1. LiTi6O4C4 (P21/m): ML-r2SCAN meta-GGA bulk modulus K 164 GPa
2. Sr3CaSO3 (P63/m): ML-r2SCAN meta-GGA elastic shear modulus 40.0 GPa
3. C14H8N4Se2 (P21/c): ML-HSE06 hybrid DFT estimated band gap E_g 2.77 eV
4. Mn4SiTe8 (F-43m): ML-r2SCAN+rVV10 elastic shear modulus 13.1 GPa